Estimates, from a fitted model

# ML-estimated lattice constant a [Å]; ML-estimated shear modulus [GPa]; ML-estimated incompressibility [gigapascals]
pyrochlore La$_{2}$Ir$_{2}$O$_{7}$ is 10.45 69 183
Na$_{2}$Si$_{3}$SnO$_{9}$ (P6$_{3}$/m) is 7.73 48 83
SrInAg$_{2}$ (Fm-3m) is 7.33 20 48.9
BaNi1.7Co0.3As2 (I4/mmm) is 4.165 33 68
MnCo$_{0.15}$Fe$_{1.85}$Si (Fm-3m) is 5.777 120 214
RbAlVF6 (P42/mnm) is 7.44 34 64
SnGeO4 (I41/a) is 4.724 100 229
TmCo2As2 (I4/mmm) is 3.989 60 113